{"compound": "C7H6N4Zn", "space_group": "R-3m, rhombohedral", "method": "ML-r2SCAN+rVV10 shifted to the HSE06 gap", "refractive index at 589 nm (across c)": 1.71}
{"compound": "BaCo(SeO4)2", "space_group": "R-3, rhombohedral", "method": "ML-r2SCAN+U shifted to the HSE06 gap", "refractive index at 589 nm (across c)": 1.86}
{"compound": "CdMg3Cl8", "space_group": "R-3m", "method": "ML-r2SCAN+U+rVV10 shifted to the HSE06 gap", "refractive index at 589 nm (across c)": 1.77}
{"compound": "K2CdZr3S8", "space_group": "R3m, rhombohedral", "method": "ML-r2SCAN+rVV10 shifted to the HSE06 gap", "refractive index at 589 nm (across c)": 2.93}
{"compound": "K2Mo3O9(SeO3)", "space_group": "P6_3, hexagonal", "method": "ML-r2SCAN shifted to the HSE06 gap", "refractive index at 589 nm (across c)": 2.19}
{"compound": "Ce2NCl3", "space_group": "I4_1/a, tetragonal", "method": "ML-r2SCAN+U shifted to the HSE06 gap", "refractive index at 589 nm (across c)": 1.99}
{"compound": "LiBiO2", "space_group": "P4/nmm, tetragonal", "method": "ML-r2SCAN+rVV10 shifted to the HSE06 gap", "refractive index at 589 nm (across c)": 3.02}
{"compound": "Cs2BeSiSe4", "space_group": "I-42m, tetragonal", "method": "ML-r2SCAN+rVV10 shifted to the HSE06 gap", "refractive index at 589 nm (across c)": 2.20}
{"compound": "TlAc2PaSe6", "space_group": "R3", "method": "ML-r2SCAN+rVV10 shifted to the HSE06 gap", "refractive index at 589 nm (across c)": 2.83}
{"compound": "MgTaCrNiO6", "space_group": "P3221", "method": "ML-r2SCAN+U shifted to the HSE06 gap", "refractive index at 589 nm (across c)": 2.13}
{"compound": "CaBi4O9", "space_group": "P312, trigonal", "method": "ML-r2SCAN shifted to the HSE06 gap", "refractive index at 589 nm (across c)": 2.66}
{"compound": "K6PdF8", "space_group": "P-31m, trigonal", "method": "ML-r2SCAN shifted to the HSE06 gap", "refractive index at 589 nm (across c)": 1.45}
{"compound": "SrPr2In2O7", "space_group": "P4_2/mnm, tetragonal", "method": "ML-r2SCAN shifted to the HSE06 gap", "refractive index at 589 nm (across c)": 2.02}
{"compound": "MnFeO2", "space_group": "P-4m2", "method": "ML-r2SCAN+rVV10 shifted to the HSE06 gap", "refractive index at 589 nm (across c)": 2.54}
{"compound": "NiFe3Sn2(VO4)6", "space_group": "R3, rhombohedral", "method": "ML-r2SCAN+U shifted to the HSE06 gap", "refractive index at 589 nm (across c)": 2.20}
{"compound": "TlCaSeBr", "space_group": "R-3m", "method": "ML-r2SCAN+rVV10 shifted to the HSE06 gap", "refractive index at 589 nm (across c)": 2.47}
{"compound": "Fr2CaH14C10Cl8", "space_group": "P-3m1, trigonal", "method": "ML-r2SCAN+rVV10 shifted to the HSE06 gap", "refractive index at 589 nm (across c)": 1.69}
{"compound": "Pr2O2(CN2)", "space_group": "P-3m1, trigonal", "method": "ML-r2SCAN shifted to the HSE06 gap", "refractive index at 589 nm (across c)": 1.88}
{"compound": "In2GaMnO6", "space_group": "R3, rhombohedral", "method": "ML-r2SCAN+U shifted to the HSE06 gap", "refractive index at 589 nm (across c)": 2.39}
{"compound": "SrFe2Nb2(PO4)6", "space_group": "R3", "method": "ML-r2SCAN+U shifted to the HSE06 gap", "refractive index at 589 nm (across c)": 1.81}
{"compound": "ScTeCl", "space_group": "P6_3mc, hexagonal", "method": "ML-r2SCAN+rVV10 shifted to the HSE06 gap", "refractive index at 589 nm (across c)": 3.32}
{"compound": "KAsPbH", "space_group": "P3m1, trigonal", "method": "ML-r2SCAN+rVV10 shifted to the HSE06 gap", "refractive index at 589 nm (across c)": 3.48}
{"compound": "HfZrGeO6", "space_group": "P321, trigonal", "method": "ML-r2SCAN shifted to the HSE06 gap", "refractive index at 589 nm (across c)": 2.06}
{"compound": "Be5PtTe6", "space_group": "P-4m2, tetragonal", "method": "ML-r2SCAN shifted to the HSE06 gap", "refractive index at 589 nm (across c)": 3.28}